Estimated by a model fitted to DFT

* film of TiC(100) on RuGa₂(111): ML-predicted r²SCAN+rVV10 (remark: this method failed a lab check: work of separation) work of separation (WoS) 2.03 J/m^2
* film of Pd₃S(001) on ZrB₂(0001): ML-predicted r²SCAN+rVV10 work of separation (WoS) 4.55 J/m^2
* Im-3m W(111) on Pm-3m LaZn(110): ML-predicted r²SCAN+rVV10 work of separation (WoS) 3.36 J/m^2
* Co(0001) on NbC(001) (rock salt structure): ML-predicted r²SCAN+rVV10 (remark: this method has passed no lab check, and failed one on pairs that react) interfacial cleavage energy 3.11 J/m^2
* Sr(111)/InTaO₄(−111) (wolframite structure) interface: ML-predicted r²SCAN+rVV10 (remark: this method failed a lab check: a work of adhesion's change between two substrates) interfacial cleavage energy 2.58 J/m^2
* film of Ti₂C(111) on β-MoTe₂(001): ML-predicted r²SCAN+rVV10 work of separation (WoS) 2.45 J/m^2
* P4/mbm Hf3Si2(110) on Fm-3m Rb2PbCl6(110): ML-predicted r²SCAN+rVV10 (remark: this method failed a lab check: work of separation) work of separation (WoS) 3.2 J/m^2
* film of Ru(0001) on NbTe₄(111): ML-predicted r²SCAN+rVV10 work of separation (WoS) 2.55 J/m^2
* film of Mo₃Ge(111) on SrF₂(111): ML-predicted r²SCAN+rVV10 (remark: this method failed a lab check: work of separation) work of separation (WoS) 1.42 J/m^2
* film of Fe₃Al(111) on Nb₃Se₄(10-10): ML-predicted r²SCAN+rVV10 work of separation (WoS) 2.16 J/m^2
* film of LaCuO₂(01-12) on CaH₂(011): ML-predicted r²SCAN+rVV10 work of separation (WoS) 1.18 J/m^2
* film of Rb₂O(110) on trigonal SiO₂(01-11): ML-predicted r²SCAN+rVV10 work of separation (WoS) 1.79 J/m^2
* film of ThNi₂(0001) on InP(110): ML-predicted r²SCAN+rVV10 (remark: this method failed a lab check: work of separation) work of separation (WoS) 3.1 J/m^2
* Fm-3m TiC(100) on F-43m BP(100): ML-predicted r²SCAN+rVV10 (remark: this method failed a lab check: work of separation) work of separation (WoS) 3.35 J/m^2
* P-6m2 ZrTe(10-10) on Fm-3m LiCl(100): ML-predicted r²SCAN+rVV10 (remark: this method failed a lab check: work of separation) work of separation (WoS) 0.21 J/m^2
* film of Ta(110) on La₂TiO₅(001): ML-predicted r²SCAN+rVV10 (remark: this method failed a lab check: work of separation) work of separation (WoS) 2 J/m^2